Approximate values from a learned model for possibly hypothetical materials.

We ran ML-DFT (r2SCAN) on the (10-14) surface plane of Cs₂K₂NaSnWSe₃F₉ in R3m and found that its surface energy γ is 0.21 J m⁻².
We ran ML-r²SCAN+rVV10 on non-crystalline Ge₀.₃₆Te₀.₃₃Se₀.₃₁ (remark: a learned potential made the glass) and found that its E_form is -0.06 eV per atom.
When BiZrSbO₆ in P4₂nm (at 300 K) is calculated with ML-r²SCAN+U, the isotopically pure lattice thermal conductivity is 4.6 W m⁻¹ K⁻¹.
We ran ML-HSE06 + SOC on the interface of In₀.₂₅Al₀.₃₇₅Ga₀.₃₇₅As with ZnS₀.₆₈₇₅Se₀.₀₆₂₅Te₀.₂₅ (substrate: MgS(001)) (remark: this method failed a lab check) and found that its valence band offset Ev(first layer) − Ev(second layer) is 0.64 eV.